ML estimates.

titanium silicide (TiSi$_{2}$) [I4/mmm], (310)-oriented surface; ML-RPBE; E$_{ad}$ of N using RPBE: -1.0 eV
magnesium tin phosphide (MgSnP$_{2}$) [Pmc2$_{1}$], point defect C$_{P}$; ML-r2SCAN+rVV10 with HSE06 band edges (remark: further charges may be stable); trap level E$_{t}$ − E$_{v}$ (0/-): 0.3 eV
interface of β-Al$_{x}$In$_{1-x}$GaO$_{3}$ (x = 0.5) with β-(Al$_{x}$Ga$_{1-x}$)$_{2}$O$_{3}$ (x = 0.75), pseudomorphic on β-Al$_{0.25}$Ga$_{1.75}$O$_{3}$(010); an ML model of a dielectric-dependent hybrid+SOC (remark: this method failed a lab check); electron barrier from β-Al$_{0.5}$In$_{0.5}$GaO$_{3}$ into β-Al$_{1.5}$Ga$_{0.5}$O$_{3}$: 1.6 eV
Sr3La3Hf2P5O19 [P21/c]; ML-r2SCAN+rVV10; elastic shear modulus: 48 GPa
AgNiNbO4 [Pnma], Mo on Nb's site; ML-HSE06 (remark: further charges may be stable); trap level E$_{t}$ − E$_{v}$ (+/0): 2.3 eV
tin iridium oxide (SnIrO$_{4}$) [Cmmm], (131)-oriented surface; ML-r2SCAN+rVV10; work function φ: 5.8 eV
SrF$_{2}$ (111) (fluorite type) covered by Al (111); ML-r2SCAN+rVV10 with HSE06 band edges; electron barrier height: 2.4 eV
Ni$_{5}$OF$_{8}$ [Immm], absolute temperature 300 K; ML-r2SCAN+U; κ$_{lat}$ without phonon-isotope scattering: 11 W m⁻¹ K⁻¹
Ga-1212 (GaCu$_{2}$PrSr$_{2}$O$_{7}$); ML-r²SCAN; compression modulus: 123 GPa
PdCr electrode on amorphous HfO$_{2}$; ML-r²SCAN (remark: a learned potential made the glass); unrelaxed work of separation: 1.9 J/m²
In0.75Al0.25As/Al0.375Ga0.625As0.5625Sb0.4375 on InP(001); ML-HSE06+SOC (remark: this method failed a lab check); electron barrier from In$_{0.75}$Al$_{0.25}$As into Al$_{0.375}$Ga$_{0.625}$As$_{0.5625}$Sb$_{0.4375}$: 0.6 eV
potassium iron gallium telluride (KFe$_{2}$GaTe$_{4}$) [P4$_{2}$/nmc]; ML-r2SCAN+rVV10 and PBEsol+U; static ε$_{r}$: 15